Machine-learning estimates, not calculations

| Crystal | Symmetry | System | Theory | Remark | Result |
|---|---|---|---|---|---|
| bixbyite Y2O3 | - | mobile interstitial B in the +1 charge state | ML-predicted r2SCAN | - | rate-limiting migration barrier 1.51 eV |
| quartz (SiO2) | P3221 | nearest-neighbor pair of a copper atom at an interstitial site and germanium substituting for silicon | estimated HSE06 | shallow levels aren't counted | (+2/+1) level measured from the valence band maximum 1.32 eV |
| wurtzite GaN | P63mc | nearest-neighbour pair of one Li atom in an interstitial position and the F interstitial | ML-predicted HSE06 | - | binding energy (Fermi level at mid-gap) 0.91 eV |
| C | Fd-3m | complex of a Pd_C substitution and a C interstitial | ML-HSE06 | shallow levels aren't counted | ε(-1/-2) referenced to the valence band edge 4.26 eV |
| SiC | - | Cr on C moving with a neighbouring V_C [+2], 4H | estimated r2SCAN | - | long-range migration barrier 5.64 eV |
| HfO2 | Pca21 | Fe on Hf's site next to interstitial H | ML-HSE06 | shallow levels aren't counted | charge transition level (0/-1) below the conduction band minimum 3.13 eV |
| HfZrO4 | Pc | Be on Hf's site next to Ta on Hf's site, an ordered alloy | surrogate HSE06 | shallow levels aren't counted | depth of the -2/-3 level below the CBM 0.29 eV |
| β-Si3N4 | - | C substituting for Si next to interstitial Cr | estimated HSE06 | - | pair binding energy at total charge -2 3.11 eV |
| baddeleyite (ZrO2) | - | Si_Zr-Mn_i complex | surrogate HSE06 | - | complex binding energy, Si_Zr(0) + Mn_i(-1) → Si_Zr–Mn_i(-1) 1.22 eV |
| zircon, ZrSiO4 | - | Cl at an O site beside C on the O site | estimated HSE06 | - | binding energy (attraction positive) for C_O(0) + Cl_O(+1) → C_O–Cl_O(+1) 0.71 eV |
| zinc-blende CdTe | - | B in place of one Cd atom paired with the Cd vacancy | surrogate HSE06 | - | complex binding energy, B_Cd(+1) + v_Cd(0) → B_Cd–v_Cd(+1) 0.24 eV |
| sapphire (Al2O3) | - | Be on Al's site next to interstitial Al | surrogate HSE06 | - | reaction energy gain for Be_Al(-1) + Al_i(0) → Be_Al–Al_i(-1) 1.64 eV |
| HfSiO4 | I41/amd | Co_i defect in the first coordination shell of S substituting for O | ML-HSE06 | - | binding energy of the neutral pair 0.51 eV |
| SnO | P4/nmm | vanadium migration by the interstitial mechanism, tetragonal, charge +1 | ML-estimated DFT (r2SCAN) | - | migration barrier 0.9 eV |
| alpha-quartz GeO2 | P3121 | F_O-Zn_Ge complex | estimated HSE06 | - | neutral complex dissociation energy 4.78 eV |
| wurtzite ZnO | P63mc | Ga_Zn-Hf_Zn pair | ML-HSE06 | - | Fermi-level-dependent binding energy at the conduction band's bottom -0.87 eV |
| monoclinic Ga2O3 | - | single Ga vacancy as a nearest neighbour of O at an interstitial site | ML-predicted HSE06 | - | complex binding energy with E_F at the host's own trapped hole's level 1.7 eV |
| 2H-MoS2 | P63/mmc | F on S's site next to interstitial vanadium (V, which isn't a vacancy) | surrogate DFT-HSE06 | shallow levels aren't counted | (1+/0) donor level above the valence band 1 eV |
| zinc-blende SiGe | - | aluminum atom occupying a silicon site paired with lithium at a germanium site, an ordered alloy | surrogate HSE06 | - | binding energy of the 0 complex 0.79 eV |
| antiferrodistortive SrTiO3 | - | substitutional Mg on the Ti site in the first coordination shell of interstitial N | ML-predicted HSE06 | shallow levels aren't counted | CBM-referenced depth of ε(-2/-3) 1.06 eV |
| zinc-blende ZnSe | F-43m | complex of Sb substituting for Zn and a Be interstitial | estimated HSE06 | - | energy released by the reaction Sb_Zn(-1) + Be_i(+2) → Sb_Zn–Be_i(+1) 1.52 eV |
| crystalline InGaZnO4, with Ga and Zn ordered in rows | - | nearest-neighbour pair of one Se atom in place of a host O atom and one Re atom in place of a host Ga atom | ML-HSE06 | - | binding energy (positive if they attract) (Re_Ga(+4) + Se_O(+2) → Re_Ga–Se_O(+6)) -1.66 eV |
| SnO2 | - | interstitial Pd with charge +1, rutile | ML-predicted r2SCAN | - | long-range migration barrier 0.34 eV |
| Sc2O3 | Ia-3 | vacancy-assisted W on Sc sites (with V_Sc) in the 0 charge state, bixbyite | ML-predicted r2SCAN | - | energy barrier for diffusion (excluding formation) 3.35 eV |